CaGd2O4 (#62), at 300 kelvin by ML-r²SCAN → isochoric heat capacity per unit volume 2.44 MJ/(m³ K)
Na5Li3Cl8 (#166) by ML-r²SCAN → cohesive energy per atom 3.34 eV atom⁻¹
Ag2In2TeS3 (#5), at 300 kelvin by ML-r²SCAN → 90% thermal conductivity accumulation frequency 93 cm-1
CrFePt8Au (C2/m) by ML-r²SCAN → C33 315 GPa
Pnma YScO3(100) on Pnma BaCu2Se2(001) by ML-r2SCAN+rVV10 with HSE06 band edges → barrier height for electrons going from BaCu2Se2 to YScO3 2.03 eV
MgZn3O4 (#8), F_i center by ML-r2SCAN, against HSE06's band edges → deepest defect level measured from the nearest band edge 1.16 eV
RhSn4P4 (P1) by ML-r²SCAN (remark: probably metallic, and in good metals electrons carry most of the heat) → minimum lattice thermal conductivity 0.665 W/mK
Sr6Te5S (#12) by ML-r2SCAN+rVV10 → vibrational free energy at 100 K 11.7 meV atom⁻¹
YRh4Ni3 (#123) by ML-r²SCAN → ρλ along the worst axis 14.4 ×10⁻¹⁶ Ω m²
ScTc2 (#139) by ML-r²SCAN → volume-specific absorption cross-section σ_abs/V of a small sphere in H₂O (400–700 nm) 9.7 μm²/μm³
Y12Ru3Ge2 (#139) by ML-r²SCAN → spin polarization of the current -1 %
Y2ZnS4 (#62), at 300 kelvin by ML-r²SCAN → lattice thermal conductivity of a polycrystal with 100 nm grains 2.35 W/mK